Neural-network predictions for materials that may not exist (not simulated directly)

[ML-r2SCAN meta-GGA] PrAl2O4Cl (P-1): ratio of bulk to shear moduli (K/G) = 1.86
[ML-r2SCAN+U] LiCrW2O8 (P2/c): ratio of bulk to shear moduli (K/G) = 1.92
[ML-r2SCAN meta-GGA] Ti₃Fe₅₃P₄S₃ (P1): ratio of bulk to shear moduli (K/G) = 2.28
[ML-r2SCAN meta-GGA] Co3MgP8 (P2/m): ratio of bulk to shear moduli (K/G) = 1.43
[ML-r2SCAN meta-GGA] Ca₂Ti₂InGe₃ (Cm): ratio of bulk to shear moduli (K/G) = 1.53
[ML-r2SCAN meta-GGA] Ti₄CrCo₃ (P4/mmm): ratio of bulk to shear moduli (K/G) = 1.86
[ML-r2SCAN meta-GGA] Sc₆InGa₂ (Immm): ratio of bulk to shear moduli (K/G) = 1.54
[ML-r2SCAN meta-GGA] SrBiS₃ (C2/c): ratio of bulk to shear moduli (K/G) = 2.11